A fitted model's guesses for possibly hypothetical materials.

Within ML-r2SCAN, Ir2Zn3 (space group P-3m1) is found to have a plasma frequency of 5.17 eV. Within ML-r²SCAN+rVV10, amorphous Sb–Te–Se (28 at.% Sb, 48 at.% Te and 24 at.% Se) (remark: a learned potential made the glass) is found to have a formation energy of -0.03 eV/atom. Ibam SiS2(010)/Fd-3m Si(100) was studied in ML-r²SCAN+rVV10 (remark: this method failed a lab check), where its work of separation equals 0.28 J/m². Within an ML model of a dielectric-dependent hybrid with spin–orbit coupling, Ba0.5Ca0.5Hf0.25Ti0.75O3/KNb0.5Sb0.5O3 on NdGaO3(001) (remark: this method failed a lab check) is found to have a hole barrier from the first layer into the second of 0.57 eV. Sc20Zr7Ir26 (space group R3m) was studied in ML-PBEsol, where its shear modulus equals 78 GPa. TiPaO4 (space group I4_1md) was studied in ML-HSE06, where its electronic permittivity equals 5.12. Within ML-r²SCAN+rVV10, CuCN4H4 (space group P-1) is found to have a mean electron effective mass of 11.2 electron masses. A Sb(Se) center in AsSe2 (space group C2) (in the growth that favours it most) was studied in ML-r²SCAN+rVV10 with HSE06 band edges (remark: further charges may be stable), where its formation energy with Fermi level in mid gap equals 1.18 eV. Cu3SrBeO5 (space group Cm) was studied in ML-r²SCAN+U, where its shear modulus equals 45.0 GPa. Within ML-r²SCAN+rVV10, the interface between Sb(0001) and delafossite-type PtCoO2(01−12) (remark: this method failed a lab check) is found to have a work of separation of 0.95 J/m². Within ML-r²SCAN+rVV10, amorphous B56N31H6C7 at 2.928 g/cm³ (remark: a learned potential made the glass) is found to have a Young's modulus of 509 GPa. Within ML-r2SCAN, Cu2MoO5 (space group Pnnm) is found to have a formation energy of -1.36 eV per atom. Within ML-r²SCAN+rVV10, quasi-harmonic to first order, Sc5Te2P2S5 (space group C2/m) is found to have a mean linear thermal expansion at 300 K by r2SCAN of 11.2 10⁻⁶/K. Within ML-HSE06, CuPO4 (space group I-4) is found to have an estimated band gap of 1.97 eV. amorphous Si:H (32 at.% H, density 1.839 g/cm³) was studied in ML-r2SCAN (remark: a learned potential made the glass), where its static dielectric constant equals 10.2. Within ML-r²SCAN+rVV10 with HSE06 band edges, the interface between Mg(0001) and fluorite-type ThO2(111) is found to have an electron barrier of 1.63 eV. the AlP0.75As0.25–Ga0.8125Al0.1875P heterointerface grown on GaAs0.75P0.25(110) was studied in ML-HSE06 with spin–orbit coupling (remark: this method failed a lab check), where its hole barrier from the first layer into the second equals -0.38 eV. P63/mmc Zr2N2S(0001) on P63mc BeO(0001)A was studied in ML-r²SCAN+rVV10 with HSE06 band edges, where its valence offset (film less substrate) equals 3.35 eV. Sm2O2(SeO4) (space group C2/c) was studied in ML-r²SCAN+rVV10 (remark: 4f levels left out), where its estimated band gap equals 3.96 eV. Within ML-r2SCAN, KRbZr2Si2As6 (space group Pmmn) is found to have an estimated band gap of 0.00 eV. Within ML-r²SCAN+rVV10, Sr4Co2Si6Bi3 (space group I-42d) is found to have a formation energy of -0.40 eV per atom. Ti11Se4 (space group P2/c) was studied in ML-r2SCAN, where its formation energy equals -0.70 eV per atom. CaNb5Ge6B (space group P4/nmm) was studied in ML-r²SCAN, quasi-harmonic to first order, where its mean linear thermal expansion at 300 K by r2SCAN equals 9.0 10⁻⁶/K. Cmcm YSi(010)/Fm-3m CaO(100) was studied in ML-r²SCAN+rVV10 (remark: this method failed a lab check), where its work of separation equals 0.72 J/m².